Estimated by a model fitted to DFT

ML-estimated HSE06 gives Zn occupying one Zr site paired with La at a site normally held by Zr at nearest-neighbour distance in Hf0.5Zr0.5O2 in hafnia's polar orthorhombic form, with Hf and Zr in alternate (001) planes a pair binding energy at total charge -3 of -0.03 eV.